Estimated by a model fitted to DFT

At the ML-HSE06 level, the S_O-Co_i pair in monoclinic HfO2 [P21/c] (remark: shallow levels aren't counted) shows a +7/+6 level relative to the VBM of 0.73 eV.
At the ML-HSE06 level, the P-on-Ga substitution paired with a single Y atom replacing Ga at nearest-neighbour distance in β-Ga2O3 (remark: shallow levels aren't counted) shows a transition level above valence band (+2/0) of 3.63 eV.